Crystal & Symmetry & Case & Functional & E$_{vac}$ − E$_{VBM}$ [eV] \\
\hline
LiPbInO₄(110) surface & Imma, orthorhombic & - & ML-r2SCAN+rVV10 & 6.41 \\
tetragonal KCa$_4$Sb$_3$O & I4/mcm & (100) surface plane & ML-r2SCAN+rVV10 & 2.62 \\
orthorhombic SnGeSi$_2$ & Pna2$_1$ & (110) surface plane & ML-r²SCAN & 4.79 \\
ZnMnO2 & Pmn21 & (010) surface & ML-r2SCAN+U+rVV10 & 4.96 \\